A fitted model's guesses for possibly hypothetical materials

## CuMn2O3 [C2/m, #12], (13-1)-oriented surface
an ML model of the study of adsorption in HSE06 (starting from r2SCAN's structures) results
HSE06-calculated oxygen adsorption energy ΔE_O: 1.97 eV

## KLaSiS4 [P2_1, #4]
ML-r2SCAN results
isotope-pure κph at T = 300 K, averaged over directions (BTE, r2SCAN): 0.74 W/mK

## NiB on top of O-terminated diamond (001)
ML-r2SCAN results
interface energy: -1.44 J/m2

## Rb6Ca3Ta4Nb8O36 [P4_2nm, #102]
ML-PBE0 results
static k value: 75

## ReRu3Be16Al4 [P-43m]
ML-r2SCAN results
electrical resistivity at 300 K: 27.6 μΩ·cm

## Na2MoPO4 [Pmn2_1, #31], (110)-oriented surface
ML-r2SCAN results
E_vac − E_VBM: 3.07 eV

## Hf2Ag5Ir [Pbam]
ML-r2SCAN results
plasma energy ħω_p: 3.48 eV

## junction between InxAl1−xAs (x = 0.125) and InxAl1−xAs (x = 0.75), pseudomorphic on In0.25Al0.75As(001)
ML-HSE06 + spin-orbit coupling results
remark: this method failed a lab check
Ev(first layer) - Ev(second layer): -0.47 eV

## yttrium tantalum lanthanum oxide glass (Y0.56Ta0.27La0.17O1.77)
ML-r2SCAN+rVV10 results
remark: a learned potential made the glass
Young's modulus: 104 GPa

## GdLuO3 [R-3, #148], interstitial O
ML-HSE06 results
remark: further charges may be stable
(0/−) thermodynamic transition level above the valence band edge: 2.16 eV

## ZrMo2Fe5 [R3m], (10-10) surface
ML-r2SCAN results
specific surface energy: 2.55 J/m2

## palladium [Fm-3m, #225], dilute Rh impurity
ML-r2SCAN results
solution energy relative to the elemental solute: 0.22 eV

## P4/mbm KAlF4(001) on I4/mmm OsAl2(001)
ML-r2SCAN+rVV10 results
remark: this method failed a lab check
interface separation energy: 0.15 J/m2

## a-SiO2/a-HfO2 heterostructure with a ternary oxide interlayer of 75 cation% Ba and 25 cation% Sn
ML-r2SCAN results
remark: a learned potential made the glass; this method failed a lab check; the HfO2 is largely crystalline
Vth change: -1.099 V

## Bi4O4Se3 [P4/mmm, #123], (211)-oriented surface, from the bulk band edges
ML-HSE06 results
E_vac − E_VBM: 4.90 eV

## BaCuSn8Se9S4 [P-6m2, #187]
ML-HSE06 results
estimated band gap: 0.00 eV

## Sr2Sc2O5 [C2/m, #12]
ML-r2SCAN+rVV10 results
bulk modulus: 111 GPa

## Rb7Gd7Cu7Ag5P2O31 [C2/m, #12]
ML-r2SCAN+U, with HSE06's ε∞ results
static k value: 11.9

## Ti3Te7 [P6/mmm]
ML-r2SCAN+rVV10 results
estimated band gap: 0.00 eV

## Sr2GaSbO6 [P2_1/c, #14]
ML-r2SCAN results
electron effective mass: 0.33 m0

## CaMnScO4 [C2/c, #15]
ML-r2SCAN results
ΔEf: -3.04 eV atom⁻¹

## Sc2CuGe [P2_1/m, #11]
ML-PBEsol results
modulus of rigidity (G): 51 GPa

## sodium chloride [I4_1/amd, #141], Na-site vacancy
ML-HSE06 results
remark: further charges may be stable
(0/−) thermodynamic transition level above the valence band edge: 1.06 eV

## Re(0001) on BaSO4(001) (baryte structure)
ML-r2SCAN+rVV10 with HSE06 band edges results
Schottky barrier to the conduction band: 3.84 eV

## PbNb3S6 [P63/mcm], (0001) surface
ML-r2SCAN+rVV10 results
WF: 3.84 eV

## cesium tellurate [C2/m, #12], interstitial Cs
ML-DD-RSH-CAM results
remark: further charges may be stable
(+/0) thermodynamic transition level above the valence band edge: 6.28 eV

## LaTa3Bi4 [Cmmm, #65], (201)-oriented surface
ML-BEEF-vdW, on RPBE's structures results
BEEF-vdW-computed energy of adsorption for OH: -1.38 eV

## niobium titanium aluminum oxide glass (Nb0.45Ti0.29Al0.26O2.095)
ML-r2SCAN results
remark: a learned potential made the glass
static dielectric constant ε0: 20.1

## Al4As3P [Pmm2, #25]
ML-HSE06 results
estimated band gap: 1.98 eV

## Ti4Ga3As [R-3m, #166]
ML-PBEsol results
electrical resistivity at 300 K: 37.5 μΩ·cm

## Na2O (111) (Fm-3m)/Si (111) (Fd-3m) interface, coincidence cell 2
ML-r2SCAN+rVV10 results
remark: this method failed a lab check
interface separation energy: 0.54 J/m2

## Mg6N3Cl2Br [P-3m1, #164]
ML-r2SCAN results
bulk modulus: 82 GPa